{"formula": "CsRb2Mn3P3O12", "sg": "I-4", "xc": "ML-HSE06", "predicted band gap [eV]": 4.61}
{"formula": "ordered Ba3.5Sr1.5Ge7", "sg": "Pnnm", "xc": "ML-HSE06", "predicted band gap [eV]": 0.37}
{"formula": "Fe3TaNbO7", "sg": "I4mm", "xc": "ML-HSE06", "predicted band gap [eV]": 1.13}
{"formula": "La3Y3Ru2O12", "sg": "R3", "xc": "ML-HSE06", "predicted band gap [eV]": 1.90}
{"formula": "MnV2F12", "sg": "P2_1", "xc": "ML-HSE06", "predicted band gap [eV]": 2.44}
{"formula": "Ag2MoO4", "sg": "Pnma", "xc": "ML-DD-r²SCANH with spin-orbit coupling", "predicted band gap [eV]": 3.87}
{"formula": "Zr2SiN4", "sg": "P-6m2", "xc": "ML-HSE06", "predicted band gap [eV]": 1.05}
{"formula": "H16C14BrN5O4", "sg": "P-1", "xc": "ML-DD-RSH-CAM with spin-orbit coupling", "predicted band gap [eV]": 4.73}
{"formula": "Ba2YInSe5", "sg": "Cmc21", "xc": "ML-HSE06", "predicted band gap [eV]": 2.08}
{"formula": "ScGe2S4", "sg": "Pnma", "xc": "ML-HSE06", "predicted band gap [eV]": 0.08}
{"formula": "LiPoIn4Al4F30", "sg": "P-1", "xc": "ML-HSE06", "predicted band gap [eV]": 1.81}
{"formula": "Ag24(AsO4)7(VO4)", "sg": "R3", "xc": "ML-HSE06", "predicted band gap [eV]": 1.47}
{"formula": "Ag3BiF6", "sg": "P31c", "xc": "ML-HSE06", "predicted band gap [eV]": 3.78}
{"formula": "In3Ga6Si2Sb3S22", "sg": "P3", "xc": "ML-HSE06", "predicted band gap [eV]": 2.59}
{"formula": "K3GaSe3", "sg": "P1", "xc": "ML-GW (G0W0@r²SCAN)", "predicted band gap [eV]": 4.22}
{"formula": "Cu2Hf2O5", "sg": "P-1", "xc": "ML-DD-r²SCANH with spin-orbit coupling", "predicted band gap [eV]": 3.30}
{"formula": "ZnScGaZrN4", "sg": "P3m1", "xc": "ML-GW (G0W0@r²SCAN)", "predicted band gap [eV]": 2.61}
{"formula": "Rb2ZnTiS4", "sg": "P2_13", "xc": "ML-HSE06", "predicted band gap [eV]": 3.57}
{"formula": "Ag4CdS3", "sg": "Amm2", "xc": "ML-HSEsol", "predicted band gap [eV]": 0.79}
{"formula": "Cd2O(O2)", "sg": "P21/c", "xc": "ML-HSE06", "predicted band gap [eV]": 1.91}
{"formula": "MgZn4Co6O16", "sg": "Cm", "xc": "ML-HSE06", "predicted band gap [eV]": 2.04}
{"formula": "La3CoWO6S3", "sg": "P6_3/m", "xc": "ML-HSE06", "predicted band gap [eV]": 1.98}
{"formula": "Na3TlCl6", "sg": "C2", "xc": "ML-HSE06", "predicted band gap [eV]": 3.75}
{"formula": "Rb2Sb4Se7", "sg": "P31c", "xc": "ML-HSE06", "predicted band gap [eV]": 1.29}